{"formula": "MgCa4O5", "sg": "I-4m2", "case": "(100) surface, from the bulk band edges", "xc": "ML-r2SCAN+rVV10", "VBM depth below vacuum [eV]": 4.42}